Pd (001)/HfO2 (100) (polar orthorhombic hafnia structure) by ML-r2SCAN+rVV10 with HSE06 band edges => n-SBH 2.5 eV
Al3Sc (111)/MgO (001) (rock salt type) by ML-r2SCAN+rVV10 with HSE06 band edges => n-SBH 3.0 eV